Within ML-r2SCAN+rVV10, a tetragonal TlAlF₄(001)/cubic Si(100) stack (remark: this method failed a lab check) is found to have a work of separation of 0.32 J/m². Within ML-r2SCAN+rVV10, a fcc Al(100)/body-centered tetragonal In(001) stack (remark: this method failed a lab check) is found to have a work of separation of 1.28 J/m². Within ML-r2SCAN+rVV10, a bcc K(110)/zinc-blende AlSb(110) stack (remark: this method failed a lab check) is found to have a work of separation of 0.72 J/m². Within ML-r2SCAN+rVV10, a hexagonal Zr(0001)/vacancy-ordered double perovskite Cs₂ZrCl₆(100) stack (remark: this method failed a lab check) is found to have a work of separation of 0.33 J/m². P63/mmc Ti(10-10) on Pnma Nd2S3(100) was studied in ML-r2SCAN+rVV10 (remark: this method failed a lab check), where its work of separation equals 2.24 J/m². Within ML-r2SCAN+rVV10, P41212 SiO2(100) on F-43m NbFeSb(110) (remark: this method failed a lab check) is found to have a work of separation of 2.51 J/m². Cmcm ScGe(111) on P42/mnm SnO2(101), fit 2 was studied in ML-r2SCAN+rVV10 (remark: this method failed a lab check), where its work of separation equals 2.60 J/m². Within ML-r2SCAN+rVV10, a fcc Ag(111)/InSe(0001) [P6₃/mmc] stack (remark: this method failed a lab check) is found to have a work of separation of 0.58 J/m². Within ML-r2SCAN+rVV10, a hexagonal PtSb(10-10)/rhombohedral LaCuO₃(01-12) stack (remark: this method failed a lab check) is found to have a work of separation of 2.14 J/m². Within ML-r2SCAN+rVV10, a bcc Ta(100)/hexagonal Cr₂AlC(0001) stack, coincidence cell 3 (remark: this method failed a lab check) is found to have a work of separation of 4.61 J/m². Within ML-r2SCAN+rVV10, a tetragonal MoSi₂(101)/hexagonal AuSn(10-10) stack, coincidence cell 2 (remark: this method failed a lab check) is found to have a work of separation of 1.83 J/m². Within ML-r2SCAN+rVV10, a monoclinic ScTaO₄(110)/tetragonal ZnP₂(001) stack (remark: this method failed a lab check) is found to have a work of separation of 0.72 J/m².